Neural-network predictions for materials that may not exist (not calculations).

- orthorhombic lanthanum ferrite (100)/antiperovskite Na3OCl (110) interface: ML-r2SCAN+rVV10 (remark: this method failed a lab check) work of separation 0.82 J/m²
- Pa-3 ZnSe2(100) on F-43m BeTe(110): ML-r2SCAN+rVV10 (remark: this method failed a lab check) work of separation 0.40 J/m²
- hexagonal zirconium (0001)/cubic carbon (110) interface: ML-r2SCAN+rVV10 (remark: this method failed a lab check) work of separation 5.65 J/m²
- cubic calcium fluoride (111)/rhombohedral SrNiF6 (11-20) interface: ML-r2SCAN+rVV10 (remark: this method failed a lab check) work of separation 0.42 J/m²
- hcp erbium (0001)/perovskite yttrium scandate (001) interface: ML-r2SCAN+rVV10 (remark: this method failed a lab check) work of separation 2.23 J/m²
- orthorhombic Ca2Ga2O5 (010)/tetragonal diiron boride (101) interface: ML-r2SCAN+rVV10 (remark: this method failed a lab check) work of separation 2.10 J/m²
- orthorhombic RuGa2 (001)/rhombohedral cesium dichloroiodide (01-12) interface, coincidence cell 2: ML-r2SCAN+rVV10 (remark: this method failed a lab check) work of separation 0.98 J/m²
- cubic strontium chloride (111)/rhombohedral KNdTe2 (10-14) interface: ML-r2SCAN+rVV10 (remark: this method failed a lab check) work of separation 0.37 J/m²
- hexagonal barium nickelate (10-10)/cubic rubidium hexachloroplumbate (110) interface: ML-r2SCAN+rVV10 (remark: this method failed a lab check) work of separation 0.41 J/m²
- cubic indium oxide (110)/orthorhombic lanthanum scandate (001) interface: ML-r2SCAN+rVV10 (remark: this method failed a lab check) work of separation 2.01 J/m²
- cubic rubidium calcium fluoride (100)/fcc gold (111) interface: ML-r2SCAN+rVV10 (remark: this method failed a lab check) work of separation 0.53 J/m²
- hexagonal AuSn (10-11)/hexagonal niobium disilicide (10-10) interface: ML-r2SCAN+rVV10 (remark: this method failed a lab check) work of separation 2.50 J/m²
- trigonal tantalum hemicarbide (0001)/pyrite-type ruthenium diselenide (100) interface: ML-r2SCAN+rVV10 (remark: this method failed a lab check) work of separation 3.41 J/m²
- orthorhombic Nb3B4 (001)/tetragonal calcium hydride iodide (001) interface: ML-r2SCAN+rVV10 (remark: this method failed a lab check) work of separation 0.62 J/m²
- cubic SrMg (111)/α2-Ti3Al (0001) interface: ML-r2SCAN+rVV10 (remark: this method failed a lab check) work of separation 2.06 J/m²
- hexagonal beryllium oxide (0001)B/cubic vanadium nitride (100) interface: ML-r2SCAN+rVV10 (remark: this method failed a lab check) work of separation 1.52 J/m²
- cubic SrHg (110)/rhombohedral KPrS2 (10-14) interface: ML-r2SCAN+rVV10 (remark: this method failed a lab check) work of separation 0.66 J/m²
- rhombohedral chromium(III) chloride (0001)/rhombohedral germanium telluride (11-20) interface: ML-r2SCAN+rVV10 (remark: this method failed a lab check) work of separation 0.21 J/m²
- B27-TiB (001)/fcc copper (110) interface: ML-r2SCAN+rVV10 (remark: this method failed a lab check) work of separation 3.83 J/m²
- P63/mmc BaAgSb(0001) on Fm-3m PbS(100): ML-r2SCAN+rVV10 (remark: this method failed a lab check) work of separation 0.55 J/m²
- P6/mmm ScB2(10-11) on Pmc21 YGaN2(100) [wurtzite (11-20)]: ML-r2SCAN+rVV10 (remark: this method failed a lab check) work of separation 2.41 J/m²
- P-4m2 AlInAs2(100) [zincblende (110)] on P63/mmc RhTe(10-10): ML-r2SCAN+rVV10 (remark: this method failed a lab check) work of separation 1.05 J/m²
- Pm-3m PrHg(110) on P6/mmm YGa2(0001): ML-r2SCAN+rVV10 (remark: this method failed a lab check) work of separation 2.38 J/m²
- cubic lead titanate (100)/hexagonal CaAgP (10-10) interface: ML-r2SCAN+rVV10 (remark: this method failed a lab check) work of separation 1.68 J/m²